ML estimates (not first-principles results).

## amorphous Ge–As–S (15 at.% Ge, 14 at.% As and 71 at.% S)
ML-HSE06 results
remark: a learned potential made the glass
estimated band gap E$_g$ excluding band-tail states: 3.05 eV

## amorphous MgSrSiO$_x$ (Mg:Sr:Si = 56:24:20)
ML-HSE06 results
remark: a learned potential made the glass
estimated E$_g$ (with band tails): 4.78 eV

## amorphous Ge37Sb15Se48
ML-r²SCAN+D3 results
remark: a learned potential made the glass
estimated band gap E$_g$ excluding band-tail states: 1.31 eV

## amorphous Ga–Ge–As (68 at.% Ga, 9 at.% Ge and 23 at.% As)
ML-r²SCAN+D3 results
remark: a learned potential made the glass
estimated band gap E$_g$ excluding band-tail states: 1.63 eV

## amorphous Ga–Sb–Te (15 at.% Ga, 13 at.% Sb and 72 at.% Te)
ML-HSE06 results
remark: a learned potential made the glass
estimated band gap E$_g$ excluding band-tail states: 1.24 eV

## amorphous Si-Al-Y-O-N (cation ratio Si:Al:Y = 57:27:16, N/(N+O) = 0.24)
ML-HSE06 results
remark: a learned potential made the glass
estimated E$_g$ (with band tails): 4.65 eV

## amorphous Ga–Ge–Se–S (8 at.% Ga, 6 at.% Ge, 53 at.% Se and 33 at.% S)
ML-HSE06 results
remark: a learned potential made the glass
estimated band gap E$_g$ excluding band-tail states: 2.17 eV

## amorphous Ge–Se (13 at.% Ge and 87 at.% Se)
ML-HSE06 results
remark: a learned potential made the glass
estimated band gap E$_g$ excluding band-tail states: 2.32 eV

## amorphous Ge–As (36 at.% Ge and 64 at.% As)
ML-r²SCAN+D3 results
remark: a learned potential made the glass
estimated band gap E$_g$ excluding band-tail states: 1.33 eV

## amorphous Ge–Si–Se (25 at.% Ge, 11 at.% Si and 64 at.% Se)
ML-HSE06 results
remark: a learned potential made the glass
estimated band gap E$_g$ excluding band-tail states: 2.30 eV

## amorphous Al–Ge–As–Se–S (12 at.% Al, 22 at.% Ge, 16 at.% As, 39 at.% Se and 11 at.% S)
ML-HSE06 results
remark: a learned potential made the glass
estimated band gap E$_g$ excluding band-tail states: 2.22 eV

## amorphous Ge–Sb–Te–Se (11 at.% Ge, 27 at.% Sb, 4 at.% Te and 58 at.% Se)
ML-r²SCAN+D3 results
remark: a learned potential made the glass
estimated band gap E$_g$ excluding band-tail states: 1.60 eV

## amorphous As–Sb–S (7 at.% As, 20 at.% Sb and 73 at.% S)
ML-HSE06 results
remark: a learned potential made the glass
estimated band gap E$_g$ excluding band-tail states: 2.11 eV

## amorphous Si-Al-Sc-O-N (cation ratio Si:Al:Sc = 64:26:10, N/(N+O) = 0.2)
ML-HSE06 results
remark: a learned potential made the glass
estimated E$_g$ (with band tails): 4.54 eV

## amorphous Mn–Sb–Se–S (29 at.% Mn, 14 at.% Sb, 14 at.% Se and 43 at.% S)
ML-r²SCAN+D3 results
remark: a learned potential made the glass
estimated band gap E$_g$ excluding band-tail states: 1.82 eV

## amorphous Si-Ti-Hf-O-N (cation ratio Si:Ti:Hf = 88:9:3, N/(N+O) = 0.25)
ML-r2SCAN results
remark: a learned potential made the glass
estimated E$_g$ (with band tails): 2.20 eV

## amorphous Ge–Si–S (32 at.% Ge, 6 at.% Si and 62 at.% S)
ML-r²SCAN+D3 results
remark: a learned potential made the glass
estimated band gap E$_g$ excluding band-tail states: 2.25 eV

## amorphous As44Al31Sc25 oxide
ML-HSE06 results
remark: a learned potential made the glass
estimated E$_g$ (with band tails): 4.95 eV

## amorphous Ga–As–Te–S (4 at.% Ga, 29 at.% As, 61 at.% Te and 6 at.% S)
ML-r²SCAN+D3 results
remark: a learned potential made the glass
estimated band gap E$_g$ excluding band-tail states: 1.00 eV

## amorphous Ga–Ge–Sb–S (35 at.% Ga, 32 at.% Ge, 20 at.% Sb and 13 at.% S)
ML-HSE06 results
remark: a learned potential made the glass
estimated band gap E$_g$ excluding band-tail states: 1.60 eV

## amorphous Ge–Te (41 at.% Ge and 59 at.% Te)
ML-HSE06 results
remark: a learned potential made the glass
estimated band gap E$_g$ excluding band-tail states: 1.18 eV

## amorphous As–Se–S (24 at.% As, 14 at.% Se and 62 at.% S)
ML-r²SCAN+D3 results
remark: a learned potential made the glass
estimated band gap E$_g$ excluding band-tail states: 2.04 eV

## amorphous As–Se (59 at.% As and 41 at.% Se)
ML-r²SCAN+D3 results
remark: a learned potential made the glass
estimated band gap E$_g$ excluding band-tail states: 1.53 eV

## amorphous Si–As–Sb–S (11 at.% Si, 30 at.% As, 23 at.% Sb and 36 at.% S)
ML-HSE06 results
remark: a learned potential made the glass
estimated band gap E$_g$ excluding band-tail states: 1.93 eV

## amorphous Si-Y-Sc-O-N (cation ratio Si:Y:Sc = 81:12:7, N/(N+O) = 0.05)
ML-r2SCAN results
remark: a learned potential made the glass
estimated E$_g$ (with band tails): 4.13 eV

## amorphous Al62Sr38 oxynitride with 35% N
ML-r2SCAN results
remark: a learned potential made the glass
estimated E$_g$ (with band tails): 2.42 eV

## amorphous MgSiSrO$_x$ (Mg:Si:Sr = 47:40:13)
ML-HSE06 results
remark: a learned potential made the glass
estimated E$_g$ (with band tails): 5.30 eV

## amorphous Ge–Si–Sb–Se (22 at.% Ge, 10 at.% Si, 15 at.% Sb and 53 at.% Se)
ML-HSE06 results
remark: a learned potential made the glass
estimated band gap E$_g$ excluding band-tail states: 1.93 eV

## amorphous Ga–Ge–As–Te–Se (7 at.% Ga, 8 at.% Ge, 8 at.% As, 24 at.% Te and 53 at.% Se)
ML-r²SCAN+D3 results
remark: a learned potential made the glass
estimated band gap E$_g$ excluding band-tail states: 1.31 eV

## amorphous Si42Sr41Al17 oxide
ML-HSE06 results
remark: a learned potential made the glass
estimated E$_g$ (with band tails): 5.30 eV

## amorphous Ge80La13Al7 oxynitride with 9% N
ML-HSE06 results
remark: a learned potential made the glass
estimated E$_g$ (with band tails): 4.17 eV

## amorphous As19Si17Se38S26
ML-HSE06 results
remark: a learned potential made the glass
estimated band gap E$_g$ excluding band-tail states: 2.77 eV